Formula; Space group; Case; Method; Result
BiNiO2F; P4mm; -; ML-r²SCAN shifted to the HSE06 gap + SOC; efficiency of an ideal solar cell 0.5 μm thick by direct absorption 3 %
orthorhombic PdRu3V4; Pmmm; -; ML-r2SCAN meta-GGA; spin polarisation of current 12 %
orthorhombic Au3Mg3Pd2; Pmmm; -; ML-r2SCAN meta-GGA; unscreened plasma energy of free electrons 6.5 eV
Cs5Mn8In2Ge5; R3m; -; ML-r2SCAN meta-GGA; magnetisation 0.01 T
trigonal NbS2Y; P3m1; at 300 K; ML-r2SCAN meta-GGA; median speed (heat carriers) 3.0 km/s
cubic InNi4Ti; F-43m; -; ML-r2SCAN meta-GGA; interband ε2 (0.75 eV) 66
monoclinic CsF5Sn; C2/c; -; ML-r²SCAN + SOC; valence spin splitting coefficient α 0.000 eV Å
PtSmSe4; I4/mmm; -; ML-r²SCAN+rVV10; resistivity times mean free path 25 ×10⁻¹⁶ Ω m²
rhombohedral GeI6Na2O18; R-3; -; ML-r²SCAN + SOC; valence spin splitting 0.0 meV
trigonal OTa2; P-31m; (10-12) face; ML-r2SCAN meta-GGA; tensile surface stress averaged over directions 2.2 N/m
tetragonal Cu6SiSn; I4/mmm; -; ML-r2SCAN meta-GGA; lowest plasmon 16 eV
hexagonal RhSb5Sn3; P63/mcm; -; ML-r2SCAN meta-GGA; resistivity times mean free path along best axis 17 ×10⁻¹⁶ Ω m²
Fe(VO)2(PO4)2; P21/c; -; ML-r²SCAN+U shifted to the HSE06 gap; onset of direct absorption at 1 per μm 2.5 eV
tetragonal CdMg2Te4Zn; I-42m; -; ML-r2SCAN meta-GGA; size of hydrostatic d 0.0 pC/N
Na2Mn3S4; P2/c; at 300 K; ML-r2SCAN meta-GGA; lattice thermal conductivity in 100 nm grains 1.0 W/(m K)
tetragonal Al5HoLi4; P4/mmm; -; ML-r2SCAN meta-GGA; universal anisotropy index 2.2
orthorhombic Ba14CuNp7O44Y8; Pna21; -; ML-r2SCAN meta-GGA; cohesive energy with spin-orbit coupling 6.3 eV/atom
triclinic HgMgMo3O6Sc3Se6; P-1; -; ML-r2SCAN meta-GGA; spin polarisation at Fermi level 27 %
orthorhombic AuFeTe2; Ibam; -; ML-r²SCAN+rVV10; volume 27 Å³ per atom
tetragonal AsGdPbS6; P42nm; -; ML-r2SCAN meta-GGA; hole mass (in the ab plane) 1.1 m_e
cubic MgSe; Pm-3n; -; ML-r²SCAN+rVV10; estimated least direct gap slope with log volume -2.2 eV
Zn12SbP5S9O18; P1; -; ML-r²SCAN+rVV10 shifted to the HSE06 gap; efficiency of an ideal solar cell 0.5 μm thick by direct absorption 0 %
hexagonal Sc4Se3Te; P63/mmc; -; ML-r2SCAN meta-GGA; formation energy with spin-orbit coupling -1.7 eV/atom
tetragonal Co2Cr2N3Y3; I4/mmm; -; ML-r2SCAN meta-GGA; reflectance (650 nm) 44 %